Task: estimate the ML-r2SCAN+rVV10 result for the Cu3Au (111)/ruthenium diboride-type RuB2 (110) interface (remark: this method failed a lab check).
Answer: work of separation 3.18 J/m2

Task: estimate the ML-r2SCAN+rVV10 result for the Mo (110)/MnP-type NiGe (210) interface (remark: this method failed a lab check).
Answer: work of separation 3.52 J/m2

Task: estimate the ML-r2SCAN+rVV10 result for the CuPd (110)/ThH2-type Pt2Si (112) interface (remark: this method failed a lab check).
Answer: work of separation 3.32 J/m2

Task: estimate the ML-r2SCAN+rVV10 result for the Bi (0001)/Ta-ended ε-Fe2N-type Ta2N (0001) interface (remark: this method failed a lab check).
Answer: work of separation 1.98 J/m2